Fm-3m MgS(100) on Pcca BiGaO3(010), fit 3 / ML-r²SCAN+rVV10 with HSE06 band edges / valence band discontinuity ΔEv (positive if higher in the film): -0.2 eV
indium disilicate/SiGe₃ gate stack / ML-r²SCAN with hybrid band edges (remark: a learned potential made the glass; this method failed a lab check) / CBO (insulator relative to the semiconductor): 0.5 eV
La₀.₇Ba₀.₃O₁.₁₆N₀.₁₃/silicon gate stack / ML-r²SCAN with hybrid band edges (remark: a learned potential made the glass; this method failed a lab check) / CBO (insulator relative to the semiconductor): 0.9 eV
Sr₂GeSe₄(100)/BaMg₂Bi₂(0001) heterojunction / ML-r²SCAN+rVV10 with HSE06 band edges / valence band discontinuity ΔEv (positive if higher in the film): -2.4 eV